ML-DFT-r2SCAN predicts that the (101) facet of tetragonal CaHf(AsO₄)₂ [I4̄m2, no. 119] (from the bulk band edges) has an IP of 6.36 eV. ML-DFT-r2SCAN predicts that beta-trimagnesium diantimonide has a high-frequency dielectric constant ε∞ of 8.4. an ML model of the study of a defect (r²SCAN, against HSE06's band edges) gives Nb_Mo in hexagonal Zn₂Mo₃O₈ [P6₃mc, no. 186] (remark: further charges may be stable) an energy of formation of the defect with the Fermi energy at the gap centre, in the growth limit that favours it of 1.59 eV. ML-DFT-r2SCAN predicts that Ta3Mn on amorphous ZrO2 (remark: a learned potential made the glass) has an unrelaxed work of separation of 3.55 J/m².